Estimates, from a fitted model

For each compound: ML-estimated bulk modulus [GPa]; ML-estimated volume per atom [Å³]; ML-estimated hardness [GPa]; ML-estimated heat of formation [eV/atom]; ML-estimated Debye temperature θ_D [kelvin]
LaAg0.14Cu0.86 = 48.0 25 1.52 -0.17 175
CaW2 = 146 19.8 6.3 0.21 265
LaAs3O9 = 82 13.6 5.6 -2.00 362
Nb0.2Fe0.8B2 = 244 8.0 20.6 -0.36 832
K4MnH6 = 18.3 18.9 1.42 -0.26 292
CsAsS4 = 12.4 30 0.82 -0.57 161
Pr2ZrCr2SiO10 = 155 12.1 11.1 -3.25 502
MnGa3.25Pd0.75 = 101 15.5 4.25 -0.34 311
Zr0.01Hf0.99Si0.967 = 155 17.0 13.7 -0.87 418
CeRhAl5 = 101 18.4 6.5 -0.65 415
V0.94Cr0.06 = 170 13.6 2.89 -0.02 402
Gd0.25Tb0.75MnO3 [Pnma] = 170 11.6 13.0 -3.02 459
PtBr4 = 16.3 28 1.09 -0.36 126
MnNb21P15 = 198 15.6 10.4 -0.89 449
YOs4As12 = 146 18.0 8.2 -0.40 359
Fe2O8Ru3 [P6_3mc] = 227 10.4 11.0 -1.33 489
Li12Dy5Sb2As9Ge2 = 55 19.7 4.30 -0.94 318
BiPSe [Pnma] = 40.4 26 1.48 -0.20 184
K2VF6 = 27.8 14.8 2.11 -3.16 294
Er2Zr2O7 = 171 13.0 12.8 -3.84 515
Zn0.98Be0.02Te [F-43m] = 51 28 1.30 -0.60 226
CeNiO3 = 171 11.7 8.6 -2.69 443
Nb2As = 185 16.8 8.3 -0.58 376
La0.59Ca0.41MnO3 = 154 11.4 10.0 -2.82 502
Cs3Eu3Fe12BP13 = 66 18.1 6.4 -0.72 348
SiP7 [Fm-3m] = 47.6 18.7 6.4 -0.07 392
LaCo0.6Ni0.4O3 = 154 11.4 8.6 -2.59 395
Yb6P = 26.8 34 0.85 -0.44 144
Ce2AuPd2 = 83 23 3.24 -0.82 169
Na2Mg1.68Co0.32TeO6 = 104 11.3 3.96 -2.11 520
Fe0.82Cu0.18Al2O4 [Fd-3m] = 205 9.6 14.0 -2.91 713
WC2 = 398 9.3 34.1 -0.09 758